Estimates, from a fitted model

# ML-estimated volume per atom [Å³]; ML-estimated enthalpy of formation [eV/atom]
Co6Sb9Te4Se10O20F65 | 15.16 -1.90
Ru2Hf | 16.01 -0.40
Sn2H12N3Cl10 | 16.12 -0.78
Cs3KGeS4 | 33.8 -1.29
Pt2Ru2PrAs12 | 18.95 -0.52
Ag2Ge3La2O10 | 14.38 -2.20
Cd2BaH16Br6O8 | 14.12 -1.17
Sr3NaTeO6 | 14.50 -2.52
SrAs4Se2 | 26.3 -0.63
H4Bi3C4Br4O4 [Pbcn] | 18.50 -0.58
CoTiP | 12.35 -1.11
TaPbMn2 | 16.54 0.01
Nb2SrI2O11 | 15.00 -1.95
TlTiMn2 [Fm-3m] | 16.42 -0.09
Na2KBr2O7F3 | 15.17 -0.98
Cu8Cs3S6 | 20.9 -0.62
Ir2Tb3Se8I | 23.9 -1.23
Zr0.5Hf0.5 | 22.8 -0.06
VCsNO3 | 18.82 -1.83
K2Ba2NaH5C4O14 | 12.39 -1.91
V3Zn2RbO10 | 14.67 -2.26
NaSc2Ge3H14NO [P-1] | 11.00 -0.40
HgLi2Cl2N2O12 | 13.17 -0.59
IrZr2B2 | 13.26 -0.99
CsSnAsN5 | 18.43 0.07
Rh3MgRbF12 | 13.18 -2.31
AlCsI3 | 43.7 -1.20
Nb7O19Tm | 12.54 -2.97
Nb4GeTe4 [Pbam] | 24.5 -0.53
NbRbPN5 | 15.84 -0.60
FeK3Ge6N6 | 16.78 -0.24
Li0.09Na0.66Sr0.1Ta0.9Ti0.25O3 | 12.24 -2.95